# A fitted model's guesses for known or invented materials (not calculations)

Within ML-r2SCAN+rVV10, the Hf–Ca antisite pair in CaY2HfSe6 (C2) (charge: 0) is found to have a formation energy of a close antisite pair of 0.80 eV.

Within ML-DFT (r2SCAN), the Th–Ti antisite pair in Th3TiO8 (I-42m) (charge: 0) is found to have a formation energy of a close antisite pair of 1.89 eV.

Within ML-DFT (r2SCAN), Ir and Si on each other's sites in ZrIrSi (Pnma) (charge: 0) is found to have a formation energy of a close antisite pair of 2.45 eV.

Within ML-DFT (r2SCAN), Ca and Sn on each other's sites in SrCaSn6 (R-3m) (charge: 0) is found to have a formation energy of a close antisite pair of 0.61 eV.

Ge and Ta on each other's sites in Ta3Ge (P42/n) (charge: 0) was studied in ML-DFT (r2SCAN), where its formation energy of a close antisite pair equals 3.37 eV.

The Ca–Tl antisite pair in Ca6Tl7 (R-3m) (charge: 0) was studied in ML-DFT (r2SCAN), where its formation energy of a close antisite pair equals 0.83 eV.

The F–Hf antisite pair in RaHfF6 (R-3m) (charge: 0) was studied in ML-DFT (r2SCAN), where its formation energy of a close antisite pair equals 7.37 eV.

Within ML-DFT (r2SCAN), the Si–Ca antisite pair in SrCa2Si6 (Cmcm) (charge: 0) is found to have a formation energy of a close antisite pair of 2.54 eV.